All values below are estimates from a machine-learned model of what the named method would give, not calculations or measurements. Some random noise has been added.

Applied to the 1NN complex of a single vanadium interstitial with Al on a host lattice site in silicon, surrogate HSE06 gives the neutral-pair binding energy as about 1.7 eV.
Density functional theory with surrogate HSE06 puts the binding energy (drop in energy from two distant neutral defects to one neutral pair) for Co substituting for Ge directly beside the N interstitial in SiGe, ordered as zinc blende (the real alloy is random) at 1.46 eV.
Applied to a vacancy on the Sn sublattice and a single Li interstitial side by side in SnO, surrogate HSE06 gives the neutral complex binding energy as about 2.3 eV.
Density functional theory with surrogate r2SCAN+rVV10 puts the work of separation after relaxation for TiN(001)/monazite-type LaPO4(010) with 1.3e15 Si atoms per square centimetre between film and substrate (remark: this method failed a lab check: a work of adhesion's change between two substrates) at 0.5 J/m2.
